the GaAsP (P content 6.25%)/Cd0.5Mg0.5S0.4375Se0.5625 interface, pseudomorphic on InP(001) was studied in ML-HSE06 + SOC (remark: this method failed a lab check), where its conduction band discontinuity ΔE_c (positive if higher in Cd0.5Mg0.5S0.4375Se0.5625) equals 0.20 eV.